Sb2 Sr6 W1 (P-62m, hexagonal); ML-DFT-r2SCAN; ε2 at 0.5 eV excluding the intraband (Drude) term 15
Au8 Ca1 Cu4 (I4/mmm, tetragonal); ML-DFT-r2SCAN; ε2 at 0.5 eV excluding the intraband (Drude) term 113
YbPtIn (F-43m); ML-DFT-r2SCAN; ε2 at 0.5 eV excluding the intraband (Drude) term 88
Sr3Mg7Ge4 (C2/m); ML-DFT-r2SCAN; ε2 at 0.5 eV excluding the intraband (Drude) term 27
Al1 Mo1 Si1 (I4mm, tetragonal); ML-DFT-r2SCAN; ε2 at 0.5 eV excluding the intraband (Drude) term 12
Ag6 Ca1 Sb4 (P-6, hexagonal); ML-DFT-r2SCAN; ε2 at 0.5 eV excluding the intraband (Drude) term 67
Au3 Ge4 La4 Ni3 (Fm-3m, cubic); ML-DFT-r2SCAN; ε2 at 0.5 eV excluding the intraband (Drude) term 58
Au1 Mn1 Ru1 Si1 (F-43m, cubic); ML-DFT-r2SCAN; ε2 at 0.5 eV excluding the intraband (Drude) term 30